Values estimated by a neural network for real and hypothetical materials

An isolated Ga solute atom in alpha-Cr was studied in ML-DFT-r2SCAN, where its solution enthalpy referenced to the pure solute element equals -0.2 eV.
The (100) surface of Bi2Sn3Se6 (Pnma) was studied in ML-DFT-r2SCAN, where its ionization potential (IP) equals 5.0 eV.
a RuAl(110) contact to monolayer ZrS₂ was studied in ML-r2SCAN+rVV10 with HSE06 band edges (remark: this method failed a lab check), where its Schottky barrier height for electrons equals 0.6 eV.
Within ML-DFT-r2SCAN, the (310) surface plane of Al₄Ga₂BIr₂ (I4/m) is found to have a work function φ of 4.4 eV.